Machine-learning estimates, not calculations

P6₃/mmc Zr(0001) on P3̄m1 Ta₂C(011̄1) by ML-predicted r2SCAN+rVV10 -> work of separation per unit area 4.44 J m⁻²
P4₂/nmc HfO₂(100) on R3̄c Al₂O₃(011̄2) by ML-predicted r2SCAN+rVV10 -> work of separation per unit area 2.03 J m⁻²
P4/mmm MnGa(001) on Cmcm Ta₃N₅(001) by ML-predicted r2SCAN+rVV10 (remark: this method failed a lab check: work of separation) -> work of separation per unit area 2.97 J m⁻²
P6₃/mmc Ti₃SiC₂(101̄2) on P3₁21 IrGe₄(101̄1) by ML-predicted r2SCAN+rVV10 -> work of separation per unit area 2.23 J m⁻²
Hf(0001)/W₂B(101) interface by ML-predicted r2SCAN+rVV10 (remark: this method has passed no lab check, and failed one on pairs that react) -> interface separation energy 5.28 J m⁻²
Ibam Ti₆Ge₅(110) on Fm3̄m Au(100) by ML-predicted r2SCAN+rVV10 -> work of separation per unit area 2.87 J m⁻²
Fm3̄m BaF₂(111) on Pnma GeSe(001) by ML-predicted r2SCAN+rVV10 -> work of separation per unit area 0.19 J m⁻²
I4/mmm XeF₂(101) on P3̄m1 ZrS₂(0001) by ML-predicted r2SCAN+rVV10 -> work of separation per unit area 0.19 J m⁻²